Calculated results with some random noise added

According to approximate HSE06, a complex of La on the Hf site and Si replacing a Hf atom in ferroelectric orthorhombic HfO2 (remark: the host may rearrange around La_Hf–Si_Hf(+1); the host may rearrange around La_Hf–Si_Hf(+2)) has a ε(+2/+1) referenced to the valence band edge of 0.13 eV.